Estimates from a network trained on simulations for materials that may not exist (not calculations).

formula	symmetry	theory	result
Ag1 Ba1 Nb1 S4	P2$_1$/m, #11	ML-DFT-r2SCAN	ε$_{elec}$ from r2SCAN 5.57
Al8 B4 N14 W1	P$\bar{4}$m2, #115	ML-DFT-r2SCAN	ε$_{elec}$ from r2SCAN 5.08
Ba4 Na1 O2 Rb3 Te4	I4/mmm, #139	ML-DFT-r2SCAN	ε$_{elec}$ from r2SCAN 4.34
F4 Ni1 Sr1	Cm, #8	ML-DFT-r2SCAN	high-frequency dielectric constant 2.38
ZnSO$_4$ (zinc sulfate)	I$\bar{4}$, #82	ML-DFT-r2SCAN	ε$_{elec}$ from r2SCAN 2.26
Bi3 La1 O6	R$\bar{3}$, #148	ML-r2SCAN and HSE06	high-frequency dielectric constant 4.80
TbInSe3	Cmc21	ML-DFT-r2SCAN	ε$_{elec}$ from r2SCAN 6.64
Dy3 F9 Ge1 S3 Tl2	P6$_3$mc, #186	ML-DFT-HSE06	high-frequency dielectric constant 3.77